Surrogate-model predictions

{"compound": "zinc-blende InP", "space_group": "F-43m", "system": "Nb on In's site next to S on P's site", "method": "surrogate HSE", "remark": "shallow levels aren't counted", "double donor level (+2/+1) below Ec [eV]": 0.96}
{"compound": "monoclinic ZrO2", "space_group": "P21/c", "system": "N on O's site next to interstitial Na", "method": "surrogate HSE", "remark": "shallow levels aren't counted", "transition level (+6/+5) below Ec [eV]": 4.35}
{"compound": "beta-Ga2O3", "space_group": "C2/m", "system": "Na on Ga's site next to Sr on Ga's site", "method": "surrogate HSE", "remark": "shallow levels aren't counted", "acceptor level (0/-1) below Ec [eV]": 2.97}
{"compound": "theta-Al₂O₃", "system": "As at the Al position complexed with Zn at the Al position", "method": "surrogate HSE", "remark": "shallow levels aren't counted", "transition level (-1/-3) below Ec [eV]": 0.34}
{"compound": "ZrHfO₄", "space_group": "Pc", "system": "Ge at the Hf position complexed with Sc at the Hf position, an ordered alloy", "method": "ML-estimated HSE", "remark": "shallow levels aren't counted", "acceptor level (0/-1) below Ec [eV]": 4.66}
{"compound": "4H-SiC", "system": "As at the Si position complexed with H at the C position", "method": "ML-HSE", "remark": "shallow levels aren't counted", "double donor level (+2/+1) below Ec [eV]": 3.05}
{"compound": "CaF2", "space_group": "Fm-3m", "system": "Be on Ca's site next to Mg on Ca's site", "method": "ML-HSE", "remark": "shallow levels aren't counted", "double donor level (+2/+1) below Ec [eV]": 8.65}
{"compound": "InGaZnO4", "space_group": "P2/m", "system": "K on In's site next to interstitial H, an ordered alloy", "method": "estimated HSE", "remark": "shallow levels aren't counted", "acceptor level (0/-1) below Ec [eV]": 2.27}
{"compound": "diamond cubic Si", "space_group": "Fd-3m", "system": "As on Si's site next to interstitial vanadium (V, which isn't a vacancy)", "method": "ML-HSE", "remark": "shallow levels aren't counted", "donor level (+1/0) below Ec [eV]": 0.32}
{"compound": "sinoite (Si₂N₂O)", "system": "Al at the Si position complexed with Cl at the N position", "method": "surrogate HSE", "remark": "shallow levels aren't counted", "transition level (-1/-3) below Ec [eV]": 0.24}
{"compound": "h-BN", "space_group": "P6₃/mmc", "system": "As at the N position complexed with C at the N position", "method": "ML-estimated HSE", "remark": "shallow levels aren't counted", "donor level (+1/0) below Ec [eV]": 3.81}
{"compound": "cubic In₂O₃", "system": "C at the O position complexed with Cd at the In position", "method": "estimated HSE", "remark": "shallow levels aren't counted", "transition level (+5/+3) below Ec [eV]": 0.73}
{"compound": "antiferrodistortive TiSrO₃", "system": "Fe at the Ti position complexed with Si at the Sr position", "method": "ML-estimated HSE", "remark": "shallow levels aren't counted", "double donor level (+2/+1) below Ec [eV]": 2.53}
{"compound": "2H-MoS₂", "space_group": "P6₃/mmc", "system": "C at the S position complexed with Hf at the Mo position", "method": "surrogate HSE", "remark": "shallow levels aren't counted", "double acceptor level (-1/-2) below Ec [eV]": 0.56}
{"compound": "diamond (C)", "system": "vacancy complexed with the F interstitial", "method": "ML-predicted HSE", "remark": "shallow levels aren't counted", "triple acceptor level (-2/-3) below Ec [eV]": 0.4}
{"compound": "beta-Si3N4", "space_group": "P63/m", "system": "Ba on Si's site next to Ta on Si's site", "method": "surrogate HSE", "remark": "shallow levels aren't counted", "donor level (+1/0) below Ec [eV]": 4.32}